Machine-learning estimates, not calculations

Task: estimate the estimated r²SCAN+rVV10 result for Cmcm ZrSi (111) grown on P-3m1 BaMg<sub>2</sub>P<sub>2</sub> (10-11) (remark: this method failed a lab check: work of separation).
Answer: work of separation 1.04 J/m^2

Task: estimate the estimated r²SCAN+rVV10 result for I4<sub>1</sub>/amd Mo<sub>2</sub>N (101) grown on I4/mmm K<sub>2</sub>UO<sub>4</sub> (001) (remark: this method failed a lab check: work of separation).
Answer: work of separation 1.8 J/m^2

Q: What does estimated r²SCAN+rVV10 give for R-3m PdCoO<sub>2</sub> (0001) grown on R-3 ZnSnF<sub>6</sub> (01-12) (remark: this method failed a lab check: work of separation)?
A: The work of separation is 1 J/m^2.

Q: What does estimated r²SCAN+rVV10 give for Fd-3m PrMg2(110) on R-3m RbLuS2(10-14) (remark: this method failed a lab check: work of separation)?
A: The work of separation is 0.82 J/m^2.

Q: What does estimated r²SCAN+rVV10 give for Ag(001) on CaWO4(112) (scheelite structure) (remark: this method failed a lab check: a work of adhesion's change between two substrates)?
A: The work of separation is 0.62 J/m^2.

Task: estimate the estimated r²SCAN+rVV10 result for Pnma CaH2(001) on Immm K2PtS2(011).
Answer: work of separation 0.86 J/m^2

Q: What does estimated r²SCAN+rVV10 give for the Rh (111)/W5Si3-structured W<sub>5</sub>Si<sub>3</sub> (101) interface (remark: this method has passed no lab check, and failed one on pairs that react)?
A: The work of separation is 5.35 J/m^2.

Task: estimate the estimated r²SCAN+rVV10 result for Cmcm Hf<sub>3</sub>AlN (001) grown on P4<sub>2</sub>/nmc Nb<sub>4</sub>O<sub>5</sub> (201).
Answer: work of separation 2.99 J/m^2